ML estimates for real and hypothetical materials.

When InAs/Al0.25Ga0.75As0.5Sb0.5 on GaSb(001) is calculated with ML-HSE06 + SOC (remark: this method failed a lab check), the hole barrier from the first layer into the second is -0.35 eV.

We ran ML-HSE06 + SOC on the junction between AlAs1−xSbx (x = 0.125) and gallium phosphide, strained to InAs0.625P0.375 (001) (remark: this method failed a lab check) and found that its hole barrier from the first layer into the second is -0.23 eV.

We ran ML-HSE06 + SOC on the junction between GaAs1−xSbx (x = 0.4375) and Si1−xGex (x = 0.1875), strained to GaAs (110) (remark: this method failed a lab check) and found that its hole barrier from the first layer into the second is 0.55 eV.

We ran ML-HSE06 + SOC on the junction between ZnxCd1−xSe (x = 0.1875) and cadmium sulfide, strained to Zn0.625Cd0.375Se (001) (remark: this method failed a lab check) and found that its hole barrier from the first layer into the second is 0.66 eV.

We ran ML-HSE06 + SOC on the junction between InxGa1−xAs (x = 0.8125) and InxAl1−xAs (x = 0.5625), strained to GaSb (001) (remark: this method failed a lab check) and found that its hole barrier from the first layer into the second is 0.15 eV.

When the junction between InxAl1−xN (x = 0.0625) and AlxGa1−xN (x = 0.25), strained to GaN (0001) is calculated with ML-HSE06 + SOC (remark: this method failed a lab check), the hole barrier from the first layer into the second is -0.35 eV.

We ran ML-HSE06 + SOC on the junction between InxGa1−xP (x = 0.25) and indium phosphide, strained to AlAs0.25P0.75 (001) (remark: this method failed a lab check) and found that its hole barrier from the first layer into the second is -0.28 eV.

We ran ML-HSE06 + SOC on the junction between InxGa1−xAs (x = 0.75) and InxAl1−xSb (x = 0.375), strained to InP (001) (remark: this method failed a lab check) and found that its hole barrier from the first layer into the second is -0.67 eV.